BaCuGeAs [P4/nmm]
functional: ML-DFT-r2SCAN
interband imaginary permittivity ε″ at 5 eV: 7.6